Estimated by a model fitted to DFT

R3m Sb₂TeSe₂(0001) covered by P6₃/mmc Sc₂O₂S(0001) by ML-predicted r²SCAN+rVV10 → ideal work of separation (W_sep) 0.27 J m⁻²
Fm3̄m GeTe(110) covered by P2₁/m ZrS₃(001) by ML-predicted r²SCAN+rVV10 → ideal work of separation (W_sep) 0.3 J m⁻²
Fd3̄m MgIn₂S₄(100) covered by Pm3̄m HoMg(110) by ML-predicted r²SCAN+rVV10 (remark: this method failed a lab check: work of separation) → ideal work of separation (W_sep) 2.69 J m⁻²
Pm3̄m Ti₃AlN(110) covered by P3̄m1 ZrTe₂(0001) by ML-predicted r²SCAN+rVV10 → ideal work of separation (W_sep) 2.1 J m⁻²
P-4m2 AlGaAs2(001) [zincblende (100)] on Pnma Sb2Se3(100) by ML-predicted r²SCAN+rVV10 → ideal work of separation (W_sep) 0.41 J m⁻²
Fm-3m Cu(111) on F-43m CdTe(111)A by ML-predicted r²SCAN+rVV10 (remark: this method failed a lab check: work of separation) → ideal work of separation (W_sep) 1.13 J m⁻²
C2/m CuAl(112̄) covered by Fd3̄m LiZn(100) by ML-predicted r²SCAN+rVV10 → ideal work of separation (W_sep) 2.09 J m⁻²
P4/nmm PrOCl(001) covered by Fm3̄m SrO(100) by ML-predicted r²SCAN+rVV10 → ideal work of separation (W_sep) 0.29 J m⁻²
Cmc2₁ Ca₃Ti₂O₇(100) covered by I4₁/a CaWO₄(001) by ML-predicted r²SCAN+rVV10 → ideal work of separation (W_sep) 1.34 J m⁻²
P6₃/mmc Pt₂B(0001) covered by P6̄m2 TaN(101̄0) by ML-predicted r²SCAN+rVV10 → ideal work of separation (W_sep) 2.05 J m⁻²
R3̄m KYS₂(0001) covered by Pm3̄n V₃Sn(100) by ML-predicted r²SCAN+rVV10 (remark: this method failed a lab check: work of separation) → ideal work of separation (W_sep) 0.29 J m⁻²
W(110) in contact with BaSO₄(100) by ML-predicted r²SCAN+rVV10 (remark: this method failed a lab check: a work of adhesion's change between two substrates) → separation work 0.74 J m⁻²
Ag(111) in contact with KBr(001) by ML-predicted r²SCAN+rVV10 (remark: this method failed a lab check: a work of adhesion's change between two substrates) → separation work 0.38 J m⁻²
I41/a HfGeO4(001) on Pa-3 RuS2(100) by ML-predicted r²SCAN+rVV10 → ideal work of separation (W_sep) 0.64 J m⁻²
P63mc CdSe(10-10) on P-3m1 CaMg2N2(10-11) by ML-predicted r²SCAN+rVV10 → ideal work of separation (W_sep) 0.64 J m⁻²
P4/mbm Ta3B2(110) on Fm-3m Na2S(110) by ML-predicted r²SCAN+rVV10 (remark: this method failed a lab check: work of separation) → ideal work of separation (W_sep) 1.46 J m⁻²